1. β-In0.25Ga1.75O3/β-Al1.25In0.25Ga0.5O3 on β-Al0.75Ga1.25O3(−201): an ML model of a dielectric-dependent hybrid + SOC (remark: this method failed a lab check) E_c(β-Al1.25In0.25Ga0.5O3) - E_c(β-In0.25Ga1.75O3) 0.83 eV
2. Sr0.5Pb0.5HfO3/KNbO3 on BaTiO3(001): an ML model of a dielectric-dependent hybrid + SOC (remark: this method failed a lab check) E_c(KNbO3) - E_c(Sr0.5Pb0.5HfO3) -1.86 eV
3. β-Ga1.75In0.25O3/β-AlGaO3 heterostructure on β-AlIn0.25Ga0.75O3(010): an ML model of a dielectric-dependent hybrid + SOC (remark: this method failed a lab check) E_c(β-AlGaO3) - E_c(β-In0.25Ga1.75O3) 1.37 eV
4. Ba0.5Pb0.5Hf0.75Ti0.25O3/Pb0.5Ba0.5TiO3 heterostructure on SrTiO3(001): an ML model of a dielectric-dependent hybrid + SOC (remark: this method failed a lab check) E_c(Ba0.5Pb0.5TiO3) - E_c(Ba0.5Pb0.5Hf0.75Ti0.25O3) -0.82 eV
5. SrSn0.75Ti0.25O3/Ca0.5Pb0.5Zr0.5Hf0.5O3 on SrHf0.25Ti0.75O3(001): an ML model of a dielectric-dependent hybrid + SOC (remark: this method failed a lab check) E_c(Ca0.5Pb0.5Zr0.5Hf0.5O3) - E_c(SrSn0.75Ti0.25O3) 0.66 eV
6. β-Ga1.25Al0.75O3/β-Ga0.75Al1.25O3 heterostructure on β-AlIn0.5Ga0.5O3(001): an ML model of a dielectric-dependent hybrid + SOC (remark: this method failed a lab check) E_c(β-Al1.25Ga0.75O3) - E_c(β-Al0.75Ga1.25O3) 0.45 eV
7. PbZrO3/Ca0.5Ba0.5ZrO3 heterostructure on KTa0.25Nb0.75O3(001): an ML model of a dielectric-dependent hybrid + SOC (remark: this method failed a lab check) E_c(Ba0.5Ca0.5ZrO3) - E_c(PbZrO3) 1.21 eV
8. BaZrO3/LaLu0.5Sc0.5O3 heterostructure on CaZrO3(001): an ML model of a dielectric-dependent hybrid + SOC (remark: this method failed a lab check) E_c(LaSc0.5Lu0.5O3) - E_c(BaZrO3) 1.90 eV
9. PbSnO3/K0.5Na0.5Ta0.25Nb0.75O3 heterostructure on BiSc0.75In0.25O3(001): an ML model of a dielectric-dependent hybrid + SOC (remark: this method failed a lab check) E_c(K0.5Na0.5Ta0.25Nb0.75O3) - E_c(PbSnO3) -0.48 eV
10. KTaO3/KSbO3 heterostructure on KTaO3(001): an ML model of a dielectric-dependent hybrid + SOC (remark: this method failed a lab check) E_c(KSbO3) - E_c(KTaO3) -2.52 eV
11. β-Al0.75Ga1.25O3/β-Al0.75In0.5Ga0.75O3 on β-In0.25Ga1.75O3(001): an ML model of a dielectric-dependent hybrid + SOC (remark: this method failed a lab check) E_c(β-Al0.75In0.5Ga0.75O3) - E_c(β-Al0.75Ga1.25O3) -0.44 eV
12. BiSc0.25Al0.75O3/LaAlO3 heterostructure on LSAT(001): an ML model of a dielectric-dependent hybrid + SOC (remark: this method failed a lab check) E_c(LaAlO3) - E_c(BiAl0.75Sc0.25O3) 1.53 eV
13. SrZr0.75Hf0.25O3/LaScO3 on SrTiO3(001): an ML model of a dielectric-dependent hybrid + SOC (remark: this method failed a lab check) E_c(LaScO3) - E_c(SrZr0.75Hf0.25O3) 0.78 eV
14. YInO3/LaInO3 on LaInO3(001): an ML model of a dielectric-dependent hybrid + SOC (remark: this method failed a lab check) E_c(LaInO3) - E_c(YInO3) 0.25 eV
15. Sr0.5Pb0.5Hf0.25Ti0.75O3/CaHfO3 heterostructure on SrTiO3(001): an ML model of a dielectric-dependent hybrid + SOC (remark: this method failed a lab check) E_c(CaHfO3) - E_c(Sr0.5Pb0.5Hf0.25Ti0.75O3) 2.73 eV
16. Pb0.5Ba0.5ZrO3/KTaO3 heterostructure on NdScO3(001): an ML model of a dielectric-dependent hybrid + SOC (remark: this method failed a lab check) E_c(KTaO3) - E_c(Ba0.5Pb0.5ZrO3) -1.09 eV
17. PbTiO3/LaSc0.5Ga0.5O3 heterostructure on CaTiO3(001): an ML model of a dielectric-dependent hybrid + SOC (remark: this method failed a lab check) E_c(LaGa0.5Sc0.5O3) - E_c(PbTiO3) 3.10 eV
18. β-Ga0.75Al1.25O3/β-Ga1.25Al0.75O3 heterostructure on β-AlGaO3(010): an ML model of a dielectric-dependent hybrid + SOC (remark: this method failed a lab check) E_c(β-Al0.75Ga1.25O3) - E_c(β-Al1.25Ga0.75O3) -0.55 eV
19. β-Al0.75Ga1.25O3/β-Al1.5Ga0.5O3 on β-Al0.5In0.25Ga1.25O3(−201): an ML model of a dielectric-dependent hybrid + SOC (remark: this method failed a lab check) E_c(β-Al1.5Ga0.5O3) - E_c(β-Al0.75Ga1.25O3) 0.61 eV
20. β-Ga2O3/β-In0.5Al1.5O3 heterostructure on β-Y0.5Sc0.25Lu1.25O3(010): an ML model of a dielectric-dependent hybrid + SOC (remark: this method failed a lab check) E_c(β-Al1.5In0.5O3) - E_c(β-Ga2O3) 0.96 eV
21. PbTiO3/CaTiO3 heterostructure on K0.5Ag0.5NbO3(001): an ML model of a dielectric-dependent hybrid + SOC (remark: this method failed a lab check) E_c(CaTiO3) - E_c(PbTiO3) 0.27 eV
22. BaTiO3/Pb0.5Sr0.5HfO3 heterostructure on CaHfO3(001): an ML model of a dielectric-dependent hybrid + SOC (remark: this method failed a lab check) E_c(Sr0.5Pb0.5HfO3) - E_c(BaTiO3) 1.36 eV
23. β-Ga1.5In0.5O3/β-Ga1.75In0.25O3 heterostructure on β-Ga2O3(001): an ML model of a dielectric-dependent hybrid + SOC (remark: this method failed a lab check) E_c(β-In0.25Ga1.75O3) - E_c(β-In0.5Ga1.5O3) 0.17 eV
24. β-Al0.25In0.5Ga1.25O3/β-AlIn0.5Ga0.5O3 on β-In0.25Ga1.75O3(010): an ML model of a dielectric-dependent hybrid + SOC (remark: this method failed a lab check) E_c(β-AlIn0.5Ga0.5O3) - E_c(β-Al0.25In0.5Ga1.25O3) 0.34 eV